Surrogate-model predictions for materials that may not exist (not simulated directly):

When a-Al0.43Zr0.43La0.14O1.71 is calculated with ML-r2SCAN with HSE06's shift (remark: a learned potential made the glass; this method failed a lab check), the estimated E_Tauc is 5.44 eV.

When a-Si0.46Ti0.46Y0.08O1.96 is calculated with ML-r2SCAN with HSE06's shift (remark: a learned potential made the glass; this method failed a lab check), the estimated E_Tauc is 4.46 eV.

We ran ML-r2SCAN with HSE06's shift on a-Si0.48Ca0.34Zr0.18O1.66 (remark: a learned potential made the glass; this method failed a lab check) and found that its estimated E_Tauc is 5.80 eV.

When amorphous Si49La46Hf5 oxide is calculated with ML-r2SCAN with HSE06's shift (remark: a learned potential made the glass; this method failed a lab check), the estimated E_Tauc is 6.22 eV.

We ran ML-r2SCAN with HSE06's shift on amorphous Si39B33Zn16Al12 oxide (remark: a learned potential made the glass; this method failed a lab check) and found that its estimated E_Tauc is 5.60 eV.

We ran ML-r2SCAN with HSE06's shift on a-Te0.49Se0.35Ge0.16 (remark: a learned potential made the glass; this method failed a lab check) and found that its estimated E_Tauc is 0.88 eV.

We ran ML-r2SCAN with HSE06's shift on a-Si0.74Hf0.26Ox (remark: a learned potential made the glass; this method failed a lab check) and found that its estimated E_Tauc is 6.33 eV.

When a-Ta0.5Zr0.5O2.25 is calculated with ML-r2SCAN with HSE06's shift (remark: a learned potential made the glass; this method failed a lab check), the estimated E_Tauc is 4.79 eV.

When amorphous In69Al31 oxynitride with 25% N is calculated with ML-r2SCAN with HSE06's shift (remark: a learned potential made the glass; this method failed a lab check), the estimated E_Tauc is 2.26 eV.

We ran ML-r2SCAN with HSE06's shift on a-Si0.6Ca0.15La0.14P0.11O1.84 (remark: a learned potential made the glass; this method failed a lab check) and found that its estimated E_Tauc is 6.72 eV.

When a-Sc0.5B0.44Mg0.06O1.47 is calculated with ML-r2SCAN with HSE06's shift (remark: a learned potential made the glass; this method failed a lab check), the estimated E_Tauc is 5.89 eV.

When a-Hf0.81Ti0.19Ox is calculated with ML-r2SCAN with HSE06's shift (remark: a learned potential made the glass; this method failed a lab check), the estimated E_Tauc is 4.32 eV.

When amorphous Te45Nb38Ti17 oxide is calculated with ML-r2SCAN with HSE06's shift (remark: a learned potential made the glass; this method failed a lab check), the estimated E_Tauc is 3.69 eV.

When amorphous gallium boron oxynitride (Ga0.72B0.28O0.261N0.826) is calculated with ML-r2SCAN with HSE06's shift (remark: a learned potential made the glass; this method failed a lab check), the estimated E_Tauc is 3.13 eV.

When amorphous Mo oxynitride with 35% N is calculated with ML-r2SCAN with HSE06's shift (remark: a learned potential made the glass; this method failed a lab check), the estimated E_Tauc is 3.02 eV.

We ran ML-r2SCAN with HSE06's shift on amorphous Si64Zr26Al10 oxide (remark: a learned potential made the glass; this method failed a lab check) and found that its estimated E_Tauc is 5.85 eV.

When a-Hf0.4Al0.32Ti0.28O1.84 is calculated with ML-r2SCAN with HSE06's shift (remark: a learned potential made the glass; this method failed a lab check), the estimated E_Tauc is 4.31 eV.

When amorphous Fe95Mg5 oxide is calculated with ML-r2SCAN with HSE06's shift (remark: a learned potential made the glass; this method failed a lab check), the estimated E_Tauc is 3.78 eV.

We ran ML-r2SCAN with HSE06's shift on amorphous Si55Ni45 oxide (remark: a learned potential made the glass; this method failed a lab check) and found that its estimated E_Tauc is 4.96 eV.

We ran ML-r2SCAN with HSE06's shift on a-Bi0.55Hf0.4Se0.05 (remark: a learned potential made the glass; this method failed a lab check) and found that its estimated E_Tauc is 1.62 eV.

When a-S0.78Bi0.12As0.1 is calculated with ML-r2SCAN with HSE06's shift (remark: a learned potential made the glass; this method failed a lab check), the estimated E_Tauc is 1.90 eV.

When amorphous Ge31Te29Si40 is calculated with ML-r2SCAN with HSE06's shift (remark: a learned potential made the glass; this method failed a lab check), the estimated E_Tauc is 0.69 eV.

When a-Al0.49In0.39Ti0.12O1.56 is calculated with ML-r2SCAN with HSE06's shift (remark: a learned potential made the glass; this method failed a lab check), the estimated E_Tauc is 3.81 eV.

We ran ML-r2SCAN with HSE06's shift on amorphous lanthanum zirconium oxynitride (La0.56Zr0.44O1.338N0.255) (remark: a learned potential made the glass; this method failed a lab check) and found that its estimated E_Tauc is 3.66 eV.

When a-Ti0.57La0.43O1.78 is calculated with ML-r2SCAN with HSE06's shift (remark: a learned potential made the glass; this method failed a lab check), the estimated E_Tauc is 4.43 eV.

We ran ML-r2SCAN with HSE06's shift on a-Se0.76Ge0.14In0.1 (remark: a learned potential made the glass; this method failed a lab check) and found that its estimated E_Tauc is 1.54 eV.

We ran ML-r2SCAN with HSE06's shift on a-Hf0.66Ta0.17Zr0.12Pb0.05O2.04 (remark: a learned potential made the glass; this method failed a lab check) and found that its estimated E_Tauc is 4.80 eV.

We ran ML-r2SCAN with HSE06's shift on a-Se-Si (30 at.% Si, balance Se) (remark: a learned potential made the glass; this method failed a lab check) and found that its estimated E_Tauc is 2.43 eV.

When amorphous Hf56Ti22Ta14Zr8 oxide is calculated with ML-r2SCAN with HSE06's shift (remark: a learned potential made the glass; this method failed a lab check), the estimated E_Tauc is 4.37 eV.

When a-Ta0.73B0.18Si0.09O2.27 is calculated with ML-r2SCAN with HSE06's shift (remark: a learned potential made the glass; this method failed a lab check), the estimated E_Tauc is 4.80 eV.

When amorphous Si78Fe22 oxide is calculated with ML-r2SCAN with HSE06's shift (remark: a learned potential made the glass; this method failed a lab check), the estimated E_Tauc is 5.00 eV.

We ran ML-r2SCAN with HSE06's shift on amorphous titanium boron oxynitride (Ti0.83B0.17O0.822N0.729) (remark: a learned potential made the glass; this method failed a lab check) and found that its estimated E_Tauc is 2.97 eV.